Surrogate-model predictions for real and hypothetical materials:

junction between SrHf$_x$Ti$_{1-x}$O$_3$ (x = 0.5) and AgNb$_x$Sb$_{1-x}$O$_3$ (x = 0.75) (substrate: SrHf$_{0.5}$Ti$_{0.5}$O$_3$(001)) by an ML model of a dielectric-dependent hybrid + spin-orbit coupling (remark: this method failed a lab check) => CBO (AgNb$_{0.75}$Sb$_{0.25}$O$_3$ relative to SrHf$_{0.5}$Ti$_{0.5}$O$_3$) -1.40 eV